Estimated by a model fitted to DFT

{"compound": "monoclinic hafnium(IV) oxide", "system": "(N_O–Naᵢ) defect complex", "method": "estimated HSE", "binding energy (positive if they attract) (N_O(-1) + Na_i(-1) → N_O–Na_i(-2)) [eV]": 0.03}